Rough figures, taken from calculations and perturbed at random

monoclinic HfO2, Ca_Hf substitution next to a Cu atom at an interstitial site
functional: approximate HSE06
ε(+1/0) − E_V: 1.03 eV